# A fitted model's guesses for real and hypothetical materials

crystal & method & remark & conduction band offset (CBO, barrier for electrons) [eV] \\
\hline
a-Hf0.8Sr0.2O1.54N0.17 deposited on InAlAs2 & ML-r²SCAN with hybrid band edges & a learned potential made the glass; this method failed a lab check & 1.82 \\
a-Mg0.7B0.3O1.59N0.18 deposited on GaN & ML-r²SCAN with hybrid band edges & a learned potential made the glass; this method failed a lab check & 2.39 \\